Surrogate-model predictions

{"compound": "HfW₂(111) [Fd3̄m]/SrMg(111) [Pm3̄m] interface", "method": "estimated r2SCAN+rVV10", "work of separation W_sep [J/m^2]": 2.8}
{"compound": "Ni₃Ge(100) [Pm3̄m]/CaGe₂O₅(100) [P1̄] interface", "method": "estimated r2SCAN+rVV10", "remark": "this method failed a lab check: work of separation", "work of separation W_sep [J/m^2]": 1.84}
{"compound": "TaB₂(0001) [P6/mmm]/Mo₂N(100) [I4₁/amd] interface", "method": "estimated r2SCAN+rVV10", "work of separation W_sep [J/m^2]": 4.75}
{"compound": "RuAs₂(010) [Pnnm]/ZrO₂(111) [Fm3̄m] interface", "method": "estimated r2SCAN+rVV10", "work of separation W_sep [J/m^2]": 0.8}
{"compound": "Bi₂OS₂(001) [P4/nmm]/La₂Si₂O₇(001) [P2₁/c] interface", "method": "estimated r2SCAN+rVV10", "work of separation W_sep [J/m^2]": 0.53}
{"compound": "NbBO₄(110) [I4₁/amd]/GaF₃(112̄0) [R3̄c] interface", "method": "estimated r2SCAN+rVV10", "work of separation W_sep [J/m^2]": 1.59}
{"compound": "Ca(001)/VSi₂(0001)", "method": "estimated r2SCAN+rVV10", "remark": "this method has passed no lab check, and failed one on pairs that react", "work of separation W_sep [J/m^2]": 1.92}
{"compound": "K(110) [Im3̄m]/CaZnF₄(001) [I4₁/a] interface", "method": "estimated r2SCAN+rVV10", "remark": "this method failed a lab check: work of separation", "work of separation W_sep [J/m^2]": 0.42}
{"compound": "Pt(111)/TiSi(110)", "method": "estimated r2SCAN+rVV10", "remark": "this method has passed no lab check, and failed one on pairs that react", "work of separation W_sep [J/m^2]": 4.27}
{"compound": "Y₂BiO₂(103) [I4/mmm]/BN(0001) [P6₃/mmc] interface", "method": "estimated r2SCAN+rVV10", "remark": "this method failed a lab check: work of separation", "work of separation W_sep [J/m^2]": 0.33}
{"compound": "Fd-3m LaPt2(110) on R-3m Bi3Se4(0001)", "method": "estimated r2SCAN+rVV10", "work of separation W_sep [J/m^2]": 1.8}
{"compound": "P6222 NbGe2(0001) on Fm-3m PaN(100)", "method": "estimated r2SCAN+rVV10", "work of separation W_sep [J/m^2]": 2.52}
{"compound": "Fm-3m Au(111) on R-3 BiI3(0001)", "method": "estimated r2SCAN+rVV10", "remark": "this method failed a lab check: work of separation", "work of separation W_sep [J/m^2]": 0.44}
{"compound": "Ni₃C(101̄4) [R3̄c]/NaI(100) [Fm3̄m] interface", "method": "estimated r2SCAN+rVV10", "remark": "this method failed a lab check: work of separation", "work of separation W_sep [J/m^2]": 0.94}
{"compound": "Co₂FeAl(110) [Fm3̄m]/Pt₃Si(101̄) [C2/m] interface", "method": "estimated r2SCAN+rVV10", "work of separation W_sep [J/m^2]": 3.79}
{"compound": "Bi₃Se₄(0001) [R3̄m]/Ti₂O(0001) [P3̄m1] interface", "method": "estimated r2SCAN+rVV10", "work of separation W_sep [J/m^2]": 3.32}
{"compound": "I4/m Ta4N5(100) on Fm-3m Au(100)", "method": "estimated r2SCAN+rVV10", "work of separation W_sep [J/m^2]": 2.23}
{"compound": "Pm-3m SrMg(110) on P6/mmm YSi2(11-20)", "method": "estimated r2SCAN+rVV10", "work of separation W_sep [J/m^2]": 1.42}
{"compound": "Zr₃Si(100) [P4₂/n]/ErMg(110) [Pm3̄m] interface", "method": "estimated r2SCAN+rVV10", "work of separation W_sep [J/m^2]": 2.58}
{"compound": "Sn(100) [I4₁/amd]/AlGaAs₂(112) [P4̄m2] [zincblende (110)] interface", "method": "estimated r2SCAN+rVV10", "remark": "this method failed a lab check: work of separation", "work of separation W_sep [J/m^2]": 0.75}
{"compound": "Cr(110)/ZrC(110)", "method": "estimated r2SCAN+rVV10", "remark": "this method has passed no lab check, and failed one on pairs that react", "work of separation W_sep [J/m^2]": 4.49}
{"compound": "TaN(101̄0) [P6̄m2]/CsPbBr₃(110) [Pm3̄m] interface", "method": "estimated r2SCAN+rVV10", "remark": "this method failed a lab check: work of separation", "work of separation W_sep [J/m^2]": 0.4}
{"compound": "P-6m2 TaN(10-10) on Pm-3m ErMg(100)", "method": "estimated r2SCAN+rVV10", "work of separation W_sep [J/m^2]": 3.29}
{"compound": "Ti(101̄1) [P6₃/mmc]/SrPd₅(101̄0) [P6/mmm] interface", "method": "estimated r2SCAN+rVV10", "work of separation W_sep [J/m^2]": 5.13}